Estimated by a model fitted to DFT

compound; theory; remark; ideal work of separation [J/m^2]
monoclinic ZrTe₃(001) deposited on scheelite-type CaZnF₄(101); surrogate r²SCAN+rVV10; this method failed a lab check: work of separation; 0.31
hexagonal Zr(101̄1) deposited on fcc Cu(111); surrogate r²SCAN+rVV10; -; 3.55
bcc K(110) deposited on orthorhombic ZrGe₂(021); surrogate r²SCAN+rVV10; -; 1.05
P-3m1 Pr2O2S(01-11) on P63mc ZnO(11-20); surrogate r²SCAN+rVV10; -; 1.26
cubic YSe(100) deposited on C15 NdPt₂(100); surrogate r²SCAN+rVV10; -; 2.15
hexagonal Ta₃AlC₂(0001) deposited on β′-TaRu(110); surrogate r²SCAN+rVV10; -; 5.44
monoclinic Al₂O₃(100) deposited on tetragonal InGaSb₂(001) [zincblende (100)]; surrogate r²SCAN+rVV10; -; 0.36
P63/mmc Tl(10-11) on Fm-3m CeO2(111); surrogate r²SCAN+rVV10; this method failed a lab check: work of separation; 0.69
Ta(110) on top of fluorite-structured NiSi₂(110); surrogate r²SCAN+rVV10; this method has passed no lab check, and failed one on pairs that react; 4.09
cubic Fe(110) deposited on ε-GaSe(0001); surrogate r²SCAN+rVV10; this method failed a lab check: work of separation; 0.82
R3m NiS(11-20) on P6/mmm NbAu2(11-20); surrogate r²SCAN+rVV10; -; 2.22
cubic Nb₃Pt(100) deposited on cubic Ir(110); surrogate r²SCAN+rVV10; -; 6.16
orthorhombic antiperovskite Ba₃GeO(010) deposited on tetragonal Ba₄Sb₂O(001); surrogate r²SCAN+rVV10; -; 0.79
I-42d CaGeN2(110) on P42/mnm TiO2(100); surrogate r²SCAN+rVV10; -; 1.25
Im-3m Mo(100) on Cmcm NiB(010); surrogate r²SCAN+rVV10; -; 3.84
cubic NiMnSb(100) deposited on fcc Pt(111); surrogate r²SCAN+rVV10; -; 3.8
Fm-3m HfB12(110) on R-3m RbHoSe2(10-14); surrogate r²SCAN+rVV10; this method failed a lab check: work of separation; 1.31
orthorhombic Sr₂Ge(010) deposited on hexagonal SrAs(101̄0); surrogate r²SCAN+rVV10; -; 1.1
P63/mmc Ru(10-10) on Pm-3m TiTc(110); surrogate r²SCAN+rVV10; -; 5.69
perovskite Ti₃AlC(110) deposited on hexagonal TaSi₂(0001); surrogate r²SCAN+rVV10; -; 4.56
hexagonal Sc₅Si₃(0001) deposited on cubic NiAl(110); surrogate r²SCAN+rVV10; -; 2.6
tetragonal Mo₅Si₃(110) deposited on tetragonal Si₃Ge(112) [diamond structure (110)]; surrogate r²SCAN+rVV10; this method failed a lab check: work of separation; 3.16
Fm-3m Pd(111) on P63/mmc PdTe(0001); surrogate r²SCAN+rVV10; -; 2.47
orthorhombic Cu₃Sn(100) deposited on trigonal Nd₂O₂S(0001); surrogate r²SCAN+rVV10; this method failed a lab check: work of separation; 0.7
Ti(0001) on top of Nb-terminated aluminium diboride-structured NbB₂(0001); surrogate r²SCAN+rVV10; this method has passed no lab check, and failed one on pairs that react; 4.87
Pm-3m PrHg(110) on R-3c PrAlO3(11-20); surrogate r²SCAN+rVV10; this method failed a lab check: work of separation; 1.83
F-43m CdTe(111)A on R-3m NiCl2(0001); surrogate r²SCAN+rVV10; -; 0.26
hexagonal TaS₂(0001) deposited on tetragonal Ta₂Si(101); surrogate r²SCAN+rVV10; -; 1.93
hexagonal MnSb(101̄1) deposited on orthorhombic Mo₂C(101); surrogate r²SCAN+rVV10; -; 3.26
bcc Li(110) deposited on rhombohedral AlF₃(101̄4); surrogate r²SCAN+rVV10; this method failed a lab check: work of separation; 1.25
orthorhombic Sr₂PdO₃(001) deposited on chalcopyrite MgGeP₂(110); surrogate r²SCAN+rVV10; -; 0.73
orthorhombic CrB(010) deposited on L10 NbIr(101); surrogate r²SCAN+rVV10; -; 5.23